Values estimated by a neural network (not first-principles results).

When vanadium substituting for Ga in Ga₂SrO₄ [P2₁/c, no. 14] is calculated with an ML model of the study of a defect (r2SCAN, against HSE06's band edges) (remark: further charges may be stable), the energy of formation of the defect with the Fermi energy at the gap centre, in the growth limit that favours it is -0.49 eV.
When Cu₃Au(111) on a VN(110) (rock salt type) substrate is calculated with ML-r2SCAN+rVV10 (remark: this method failed a lab check), the separation work is 2.61 J/m2.
When Ba₃As₂P₄O₁₈ [P-1, no. 2] is calculated with ML-r2SCAN, the electronic contribution to the dielectric constant from r2SCAN is 2.75.
We ran ML-r2SCAN on the (010) surface of Ti₇HfSi₈ [Pnma, no. 62] and found that its surface energy σ is 1.87 J/m2.